Machine-learning estimates, not calculations

Pm-3n Mo3Ge(110)/Pm-3n V3Sn(110) interface by ML-estimated r²SCAN+rVV10 -> work of separation 6.83 J/m²